non-crystalline As$_{24}$Se$_{49}$S$_{27}$ by ML-r²SCAN (remark: a learned potential made the glass) => dielectric constant κ (static) 8.6
amorphous As25Ge3Se72 by ML-r²SCAN (remark: a learned potential made the glass) => dielectric constant κ (static) 9.9
non-crystalline 77.4SiO$_{2}$-7.5La$_{2}$O$_{3}$-15.1MgO (mol%) by ML-r²SCAN (remark: a learned potential made the glass) => dielectric constant κ (static) 7.12
non-crystalline Si$_{0.71}$Al$_{0.29}$O$_{0.689}$N$_{0.777}$ by ML-r²SCAN (remark: a learned potential made the glass) => dielectric constant κ (static) 7.6
non-crystalline Cu$_{42}$B$_{13}$N$_{23}$H$_{22}$ (mass density 2.254 g cm⁻³) by ML-r²SCAN (remark: a learned potential made the glass) => dielectric constant κ (static) 12.4
non-crystalline 71SiO$_{2}$·29TiO$_{2}$ by ML-r²SCAN (remark: a learned potential made the glass) => dielectric constant κ (static) 6.00
amorphous Zr48Sr38Si14 oxide by ML-r²SCAN (remark: a learned potential made the glass) => dielectric constant κ (static) 15.4
non-crystalline 48.1In$_{2}$O$_{3}$·29.6SnO$_{2}$·22.2ZnO by ML-r²SCAN (remark: a learned potential made the glass) => dielectric constant κ (static) 15.7
non-crystalline 39Al$_{2}$O$_{3}$·31Y$_{2}$O$_{3}$·30Bi$_{2}$O$_{3}$ by ML-r²SCAN (remark: a learned potential made the glass) => dielectric constant κ (static) 16.8
amorphous Zn39Se56Te5 by ML-r²SCAN (remark: a learned potential made the glass) => dielectric constant κ (static) 12.8
amorphous Y45La44Ca11 oxide by ML-r²SCAN (remark: a learned potential made the glass) => dielectric constant κ (static) 21.2
non-crystalline Si$_{51}$B$_{7}$N$_{16}$H$_{26}$ (mass density 2.081 g cm⁻³) by ML-r²SCAN (remark: a learned potential made the glass) => dielectric constant κ (static) 11.0
amorphous Al69Zr31 oxide by ML-r²SCAN (remark: a learned potential made the glass) => dielectric constant κ (static) 13.1
non-crystalline Zr$_{0.6}$Al$_{0.4}$O$_{1.494}$N$_{0.204}$ by ML-r²SCAN (remark: a learned potential made the glass) => dielectric constant κ (static) 18.9
amorphous Si88B12 oxynitride with 10% N by ML-r²SCAN (remark: a learned potential made the glass) => dielectric constant κ (static) 4.03
amorphous Si53Nb23Mg24 oxide by ML-r²SCAN (remark: a learned potential made the glass) => dielectric constant κ (static) 8.0
non-crystalline As$_{33}$Sb$_{13}$Se$_{54}$ by ML-r²SCAN (remark: a learned potential made the glass) => dielectric constant κ (static) 15.2
non-crystalline 69.5ZrO$_{2}$-19.8Ta$_{2}$O$_{5}$-10.8HfO$_{2}$ (mol%) by ML-r²SCAN (remark: a learned potential made the glass) => dielectric constant κ (static) 21.9
non-crystalline 42.3TiO$_{2}$-32MgO-14.3Al$_{2}$O$_{3}$-11.4HfO$_{2}$ (mol%) by ML-r²SCAN (remark: a learned potential made the glass) => dielectric constant κ (static) 16.4
amorphous Si69Y20Ca11 oxynitride with 7% N by ML-r²SCAN (remark: a learned potential made the glass) => dielectric constant κ (static) 7.8
amorphous Si55P32Al9W4 oxide by ML-r²SCAN (remark: a learned potential made the glass) => dielectric constant κ (static) 4.34
non-crystalline Ge$_{13}$Sb$_{34}$Te$_{27}$S$_{26}$ by ML-r²SCAN (remark: a learned potential made the glass) => dielectric constant κ (static) 30.9
non-crystalline 62Y$_{2}$O$_{3}$-32Al$_{2}$O$_{3}$-6P$_{2}$O$_{5}$ (mol%) by ML-r²SCAN (remark: a learned potential made the glass) => dielectric constant κ (static) 14.4
non-crystalline 62.7B$_{2}$O$_{3}$-30.5TiO$_{2}$-6.8Nb$_{2}$O$_{5}$ (mol%) by ML-r²SCAN (remark: a learned potential made the glass) => dielectric constant κ (static) 6.70
non-crystalline 61.3Bi$_{2}$O$_{3}$·38.7BaO by ML-r²SCAN (remark: a learned potential made the glass) => dielectric constant κ (static) 18.9
non-crystalline Sn$_{0.62}$Ta$_{0.38}$O$_{1.46}$N$_{0.487}$ by ML-r²SCAN (remark: a learned potential made the glass) => dielectric constant κ (static) 21.7
non-crystalline 55BaO·45MgO by ML-r²SCAN (remark: a learned potential made the glass) => dielectric constant κ (static) 15.4
non-crystalline 51.5In$_{2}$O$_{3}$-24.2SrO-15.2SnO$_{2}$-9.1HfO$_{2}$ (mol%) by ML-r²SCAN (remark: a learned potential made the glass) => dielectric constant κ (static) 15.7
non-crystalline 83.7SiO$_{2}$-9.3Y$_{2}$O$_{3}$-7Al$_{2}$O$_{3}$ (mol%) by ML-r²SCAN (remark: a learned potential made the glass) => dielectric constant κ (static) 6.01
non-crystalline La$_{63}$Si$_{12}$Te$_{14}$S$_{11}$ by ML-r²SCAN (remark: a learned potential made the glass) => dielectric constant κ (static) 21.9
non-crystalline Hf$_{0.51}$Ba$_{0.29}$La$_{0.17}$Al$_{0.03}$O$_{1.294}$N$_{0.211}$ by ML-r²SCAN (remark: a learned potential made the glass) => dielectric constant κ (static) 17.6
non-crystalline 81.7SiO$_{2}$-18.3La$_{2}$O$_{3}$ (mol%) by ML-r²SCAN (remark: a learned potential made the glass) => dielectric constant κ (static) 9.5